Estimated by a model fitted to DFT

When In on Hf's site next to O on Hf's site in HfZrO4 (Pc) (an ordered alloy) is calculated with ML-estimated HSE06, the binding energy (positive if they attract) (between neutral defects) is 1.19 eV. We ran ML-estimated HSE06 on As on Al's site next to Si on N's site in wurtzite AlN (P63mc) and found that its binding energy (positive if they attract) (As_Al(+2) + Si_N(-1) → As_Al–Si_N(+1)) is 3 eV. We ran surrogate HSE06 on Cl on As's site next to interstitial Li in zinc-blende GaAs (F-43m) and found that its binding energy (positive if they attract) (Cl_As(0) + Li_i(+1) + 2 e⁻ → Cl_As–Li_i(-1)) is 0.35 eV. When a Sn-on-Al substitution next to a Mg-on-Al substitution in corundum (aluminium oxide) is calculated with ML-HSE06 (remark: shallow levels aren't counted), the transition level above valence band (0/-2) is 6.26 eV. We ran ML-estimated r2SCAN on N_i migration in indium sesquioxide (In2O3) (Ia-3) (bixbyite, net charge +5) and found that its migration barrier is 1.46 eV. We ran estimated r2SCAN on migration of the N_O–V_O pair in silicon dioxide (SiO2) (P3_221) (α-quartz, triply positive) and found that its migration barrier is 3.33 eV. When a Sn-on-Hf substitution next to a F-on-O substitution in polar orthorhombic hafnium dioxide (Pca2_1) is calculated with estimated HSE06, the binding energy (positive if they attract) (Fermi level at the conduction band's bottom) is -0.31 eV. We ran ML-HSE06 on Na on Si's site next to interstitial O in β-Si3N4 (P63/m) and found that its binding energy (positive if they attract) (Na_Si(-1) + O_i(0) → Na_Si–O_i(-1)) is 1.65 eV. We ran ML-HSE06 on a Zn-on-W substitution next to a Nb-on-W substitution in 2H-tungsten diselenide and found that its binding energy (positive if they attract) (Fermi level at the conduction band's bottom) is -1.19 eV. We ran ML-HSE06 on an Y-on-Ti substitution next to a Be-on-Sr substitution in tetragonal strontium titanium oxide and found that its binding energy (positive if they attract) (between neutral defects) is 0.6 eV. We ran estimated HSE06 on a Ni-on-Ga substitution next to a F-on-P substitution in gallium(III) phosphide (GaP) and found that its binding energy (positive if they attract) (Fermi level at the valence band's top) is 1.04 eV. When Fe migration by the interstitial mechanism in GeO2 (P42/mnm) (rutile, charge +3) is calculated with estimated r2SCAN, the migration barrier is 0.83 eV.